Approximate values from a learned model for possibly hypothetical materials (not calculations):

We ran ML-r2SCAN meta-GGA on LaSb5 (space group P-31m) and found that its min. plasma freq. is 1.99 eV.